Rough figures, taken from calculations and perturbed at random

[approximate r2SCAN] rhombohedral alumina (R-3c), aluminum-vacancy-assisted migration of aluminum-site germanium, corundum, doubly negative: migration barrier in the (0 0 1) plane = 2.29 eV
[approximate HSE06] diamond cubic silicon (Fd-3m), nearest-neighbor N(i)–N(Si) pair: binding energy Eb (neutral pair from neutral constituents, positive means attraction) = 2.38 eV